Estimated by a model fitted to DFT

estimated r2SCAN+rVV10 run on I4/mmm In(110) on Fm-3m Co2MnSi(110) finished: W_sep = 2.2 J/m^2
estimated r2SCAN+rVV10 run on P6_322 Ni3N(0001) on I-42m V3S(110) finished: W_sep = 3.95 J/m^2
estimated r2SCAN+rVV10 run on P4_132 Mo3Al2C(100) on Fm-3m Au(111) finished: W_sep = 2.96 J/m^2
estimated r2SCAN+rVV10 run on I4/m Ti4O5(101) on Cmcm TaB(010) finished: W_sep = 4.45 J/m^2